Properties predicted by machine learning for possibly hypothetical materials.

crystal	space group	case	method	remark	result
orthorhombic CrGeO₄	No. 65	-	ML-r2SCAN meta-GGA	-	DOS at the Fermi level (SOC included) 0.167 per eV per atom
non-crystalline (In₂O₃)₀.₉₆(Ga₂O₃)₀.₀₄	-	-	ML-r2SCAN with HSE06's shift	a learned potential made the glass; this method failed a lab check	refractive index at 633 nm 2.157
CaMn2Si2GePt8Rh	Pmm2	-	ML-r2SCAN meta-GGA	-	cell volume per atom 15.8 Å^3/atom
tetragonal GaGeMoO₆	No. 102	at 300 K	ML-r2SCAN+U	-	κ-weighted median phonon speed 4.22 km/s